Machine-learning estimates, not calculations

formula; method; work of separation (WoS) [J/m²]
cubic La(100) deposited on YMg(110); ML-estimated r²SCAN+rVV10; 1.7
NdS(100) deposited on MgAg(100); ML-estimated r²SCAN+rVV10; 1.1